Calculated results with some random noise added

Calculations on a complex of Ba on the Hf sublattice and substitutional C on the O site at nearest-neighbour separation in monoclinic HfO2 with approximate HSE06 (remark: the host may rearrange around Ba_Hf–C_O(+4); Ba_Hf–C_O(+4) may not be converged) yield a ε(+4/+2) above the valence band maximum of 2.31 eV.
Calculations on a complex of B at a site normally held by Si and S on the Si sublattice at nearest-neighbour separation in silicon with approximate HSE06 yield a position of the +1/0 level above the VBM of 1.15 eV.
Calculations on a complex of F substituting for O and a single O vacancy at nearest-neighbour separation in α-Al2O3 with approximate HSE06 yield a position of the +2/+1 level above the VBM of 3.35 eV.
Calculations on one Y atom in place of a host Zr atom with the La-on-Zr substitution as its nearest neighbour in baddeleyite (ZrO2) with approximate HSE06 (remark: the host may rearrange around La_Zr–Y_Zr(+2); the host may rearrange around La_Zr–Y_Zr(+1)) yield a +2/+1 ionization level above the VBM of 0.3 eV.